# Values estimated by a neural network

ML-r2SCAN meta-GGA predicts that a Ni<sub>3</sub>Pt gate electrode on ZrO<sub>2</sub> (remark: a learned potential made the glass; this method failed a lab check) has a gate electrode EWF of 4.55 eV.
ML-r2SCAN+rVV10 predicts that CuGaTe<sub>2</sub>(110) on top of Si<sub>3</sub>Ge(110) [diamond structure (100)], lattice match 2 (remark: this method failed a lab check) has an interfacial work of separation of 1.47 J/m^2.
ML-PBEsol + SOC predicts that Zr2Ni [I4/mcm] has a room-temperature resistivity of 106 μΩ cm.
ML-r2SCAN meta-GGA gives Ta4Cr4Ge3C4 [P1] an estimated bandgap of 0.00 eV.
ML-r2SCAN meta-GGA predicts that HgFrF<sub>5</sub> [Imma, no. 74] has an E<sub>form</sub> of -1.64 eV/atom.
ML-r2SCAN meta-GGA predicts that the interface between ScGa and 4H-SiC(000-1) has an interfacial energy per unit area (γ<sub>int</sub>) of 1.38 J/m^2.
ML-r2SCAN+rVV10 gives MoSSe monolayer (Se side down)/Au(111) an unrelaxed W<sub>sep</sub> of 0.63 J/m^2.
ML-r2SCAN+rVV10 predicts that AuAlTe2 [P-1] has a bulk modulus of 19.3 GPa.
ML-DD-RSH-CAM predicts that V<sub>O</sub> in phase III nitrate of potash (remark: further charges may be stable) has a charge-state transition level (0/+1) referenced to the VBM of 3.17 eV.
ML-r2SCAN meta-GGA gives Cu<sub>6</sub>ZnV<sub>3</sub>Hf<sub>6</sub> [P2<sub>1</sub>/m, no. 11] a bulk modulus of 130 GPa.
ML-r2SCAN meta-GGA predicts that a Pt<sub>3</sub>Cu gate electrode on Al<sub>2</sub>O<sub>3</sub> (remark: a learned potential made the glass; this method failed a lab check) has a gate electrode EWF of 5.16 eV.
ML-r2SCAN+rVV10 with HSE06 band edges gives a Hf<sub>3</sub>Si<sub>2</sub>(100)/BaHfN<sub>2</sub>(001) Schottky contact (remark: this method failed a lab check) a Φ<sub>Bn</sub> of 0.09 eV.
ML-HSE06 + SOC gives the interface of Al<sub>0.3125</sub>In<sub>0.6875</sub>As with Mg<sub>0.875</sub>Hg<sub>0.125</sub>S, strained to In<sub>0.75</sub>Al<sub>0.25</sub>P (110) (remark: this method failed a lab check) a valence band discontinuity ΔE<sub>v</sub> (positive if higher in In<sub>0.6875</sub>Al<sub>0.3125</sub>As) of 2.02 eV.
ML-r2SCAN meta-GGA predicts that the (110) surface of Ga<sub>5</sub>Au<sub>3</sub>La<sub>2</sub> [Ibam, no. 72] has an electron work function of 3.81 eV.
ML-r2SCAN meta-GGA predicts that the (100) surface of IrMn<sub>4</sub>W [F-43m, no. 216] has a surface energy σ of 2.50 J/m^2.
ML-r2SCAN meta-GGA predicts that a crystalline MoScN<sub>2</sub> gate electrode on HfSiO<sub>4</sub>, interfacial oxygen 4.5 nm⁻² (remark: a learned potential made the glass) has a rigid work of separation of 2.91 J/m^2.